K3MnH8 (potassium manganese hydride) (space group I-42m, #121) was studied in ML-r²SCAN, where its electron mass (along c) equals 1.86 m_e. FrTl$_4$Br$_5$ (space group Immm) was studied in ML-r²SCAN+rVV10, where its electron mass (along c) equals 1.02 m_e. Within ML-r²SCAN, BaMnO$_2$ (space group Pnma) is found to have an electron mass (along c) of 0.73 m_e. Ba$_{10}$Sc$_4$U$_2$Sb$_6$O$_{37}$ (space group P$\bar{1}$) was studied in ML-r²SCAN, where its electron mass (along c) equals 29 m_e. Within ML-r²SCAN+U, NiPd(BO$_3$)$_2$ (space group R$\bar{3}$) is found to have an electron mass (along c) of 5.5 m_e. Within ML-r²SCAN, ZnSiAsP (space group I2$_1$2$_1$2$_1$) is found to have an electron mass (along c) of 0.50 m_e. TaCr$_2$Fe$_4$PbO$_{12}$ (space group P$\bar{1}$) was studied in ML-r²SCAN+U, where its electron mass (along c) equals 6.1 m_e. Mg15I5Cl18F12 (space group Ama2) was studied in ML-r²SCAN, where its electron mass (along c) equals 6.6 m_e. SrZrN$_2$ (space group Pnma) was studied in ML-r²SCAN, where its electron mass (along c) equals 0.85 m_e. Within ML-r²SCAN+U, Mn$_5$WO$_8$ (space group C2/m) is found to have an electron mass (along c) of 1.74 m_e. Within ML-r²SCAN, SrCaGa4O8 (space group P63/mmc) is found to have an electron mass (along c) of 0.38 m_e. Ge2OSe (space group Pmc21) was studied in ML-r²SCAN+rVV10, where its electron mass (along c) equals 0.60 m_e.